Estimated by a model fitted to DFT

I222 Ag2BaSnS4(001) on Fm-3m NaI(100) by ML-r2SCAN+rVV10 → ideal work of separation (W_sep) 0.25 J/m2
Pm-3m ThRh3(111) on Pmmn Cu3Ge(001) by ML-r2SCAN+rVV10 → ideal work of separation (W_sep) 3.24 J/m2
Fm-3m Yb(110) on Fddd Sc2Se3(001) by ML-r2SCAN+rVV10 (remark: this method failed a lab check: work of separation) → ideal work of separation (W_sep) 1.47 J/m2
Hf₅Si₃(0001) on top of TiAl(110) by ML-r2SCAN+rVV10 → ideal work of separation (W_sep) 3.22 J/m2
Ti(0001)/TiO₂(100) (rutile structure) stack by ML-r2SCAN+rVV10 (remark: this method failed a lab check: a work of adhesion's change between two substrates) → separation work 3.29 J/m2
ZnTe(110) on top of RuP₂(101) by ML-r2SCAN+rVV10 → ideal work of separation (W_sep) 0.95 J/m2
P21/c Ba2TiO4(10-1) on P21/m ZrS3(001) by ML-r2SCAN+rVV10 → ideal work of separation (W_sep) 0.52 J/m2
Pm(0001) on top of CoSi₂(111) by ML-r2SCAN+rVV10 → ideal work of separation (W_sep) 4.05 J/m2
MgAs₄(100) on top of Si₃Ge(110) [diamond structure (100)] by ML-r2SCAN+rVV10 → ideal work of separation (W_sep) 1.33 J/m2
Rb₂CaH₄(001) on top of CaS(100) by ML-r2SCAN+rVV10 → ideal work of separation (W_sep) 0.24 J/m2
Ta₂Ni(110) on top of Co₂Si(001) by ML-r2SCAN+rVV10 → ideal work of separation (W_sep) 5.25 J/m2
hexagonal C(0001) on top of Mg₂NF(100) by ML-r2SCAN+rVV10 (remark: this method failed a lab check: work of separation) → ideal work of separation (W_sep) 0.43 J/m2